A fitted model's guesses

compound & space group & functional & interband ε2 (0.5 eV) \\
\hline
CaSm$_7$ & Fm-3m & ML-DFT-r2SCAN & 74 \\
SrY$_2$Ag$_3$ & P4/mmm & ML-DFT-r2SCAN & 79 \\
Zr3Pt4Rh & R-3m & ML-DFT-r2SCAN & 66 \\
VNbSnB & I4 & ML-DFT-r2SCAN & 45 \\
CaMn$_3$In$_2$ & P6$_3$/mmc & ML-DFT-r2SCAN & 53 \\
Mn$_5$Al$_3$C & P6$_3$/mcm & ML-DFT-r2SCAN & 56 \\
ScVB$_3$ & Cmcm & ML-DFT-r2SCAN & 33 \\
CaPdH$_3$ & Pm-3m & ML-DFT-r2SCAN & 6 \\
TiFeIrMg & R3 & ML-DFT-r2SCAN & 62 \\
Ca$_3$Zn$_8$Bi & Cm & ML-DFT-r2SCAN & 94 \\
Ta$_8$Ti$_{10}$Sn$_4$Ru$_5$Rh & P3m1 & ML-DFT-r2SCAN & 56 \\
CePtB2 & Pnma & ML-DFT-r2SCAN & 52 \\